ML-r²SCAN+rVV10 gives the scandium zirconium zinc antimonide ScZr5ZnSb (Pmm2, orthorhombic) an imaginary part of the dielectric constant due to interband transitions at 1.25 eV of 34.0.
ML-r2SCAN meta-GGA predicts that HfNbIn2 (P4/mmm) has an imaginary part of the dielectric constant due to interband transitions at 1.25 eV of 24.0.
ML-r2SCAN meta-GGA gives NbIrPdAu (I-4m2) an imaginary part of the dielectric constant due to interband transitions at 1.25 eV of 28.4.
ML-r2SCAN meta-GGA predicts that the yttrium cobalt germanide Y2CoGe6 (Cmmm, orthorhombic) has an imaginary part of the dielectric constant due to interband transitions at 1.25 eV of 25.0.
ML-r2SCAN meta-GGA predicts that intermetallic Hf2NiSn (P2_1/m, monoclinic) has an imaginary part of the dielectric constant due to interband transitions at 1.25 eV of 22.4.
ML-r2SCAN meta-GGA gives intermetallic BaRhAl6 (P4/mmm, tetragonal) an imaginary part of the dielectric constant due to interband transitions at 1.25 eV of 23.4.
ML-r2SCAN meta-GGA predicts that intermetallic MgHfGa2 (P4/mmm, tetragonal) has an imaginary part of the dielectric constant due to interband transitions at 1.25 eV of 17.5.
ML-r2SCAN meta-GGA gives intermetallic BaAu2In2 (P4/nmm, tetragonal) an imaginary part of the dielectric constant due to interband transitions at 1.25 eV of 28.4.
ML-r2SCAN meta-GGA gives Ga4Zr3 (P-1) an imaginary part of the dielectric constant due to interband transitions at 1.25 eV of 25.8.
ML-r2SCAN meta-GGA gives intermetallic Sr3MgZr4 (Pmmn, orthorhombic) an imaginary part of the dielectric constant due to interband transitions at 1.25 eV of 26.8.
ML-r2SCAN meta-GGA predicts that W21V28AlMn11Ti (P-4m2, tetragonal) has an imaginary part of the dielectric constant due to interband transitions at 1.25 eV of 38.7.
ML-r2SCAN meta-GGA gives CaSZn4 (Fm-3m, cubic) an imaginary part of the dielectric constant due to interband transitions at 1.25 eV of 27.7.
ML-r2SCAN meta-GGA gives Sc15ZnIr4Rh11 (P4/mmm) an imaginary part of the dielectric constant due to interband transitions at 1.25 eV of 30.3.
ML-r2SCAN meta-GGA predicts that YAg6Sn6 (Immm) has an imaginary part of the dielectric constant due to interband transitions at 1.25 eV of 43.1.
ML-r2SCAN meta-GGA gives intermetallic PtCuZnSc (F-43m, cubic) an imaginary part of the dielectric constant due to interband transitions at 1.25 eV of 15.9.
ML-r²SCAN+rVV10 predicts that intermetallic Ba2AuBi5 (I4mm, tetragonal) has an imaginary part of the dielectric constant due to interband transitions at 1.25 eV of 28.8.
ML-r2SCAN meta-GGA gives intermetallic Rh3PtZn4 (P4/mmm, tetragonal) an imaginary part of the dielectric constant due to interband transitions at 1.25 eV of 14.6.
ML-r2SCAN meta-GGA predicts that intermetallic Y3PdIn2 (P4/mmm, tetragonal) has an imaginary part of the dielectric constant due to interband transitions at 1.25 eV of 24.9.
ML-r2SCAN meta-GGA gives intermetallic MgRh5Zr4 (P4/mmm, tetragonal) an imaginary part of the dielectric constant due to interband transitions at 1.25 eV of 19.9.
ML-r2SCAN meta-GGA predicts that intermetallic Y5GaCa3 (P6_3/mcm, hexagonal) has an imaginary part of the dielectric constant due to interband transitions at 1.25 eV of 24.5.
ML-r2SCAN meta-GGA gives La2Mg6In3 (P-62m) an imaginary part of the dielectric constant due to interband transitions at 1.25 eV of 28.8.
ML-r2SCAN meta-GGA predicts that the tungsten gold gallium nitride W4AuGaN2 (P-6m2, hexagonal) has an imaginary part of the dielectric constant due to interband transitions at 1.25 eV of 37.2.
ML-r2SCAN meta-GGA predicts that BaNi2Pd3 (P6/mmm) has an imaginary part of the dielectric constant due to interband transitions at 1.25 eV of 31.2.
ML-r2SCAN meta-GGA predicts that Au4Sn12Ni2Cu2La (Pm, monoclinic) has an imaginary part of the dielectric constant due to interband transitions at 1.25 eV of 46.3.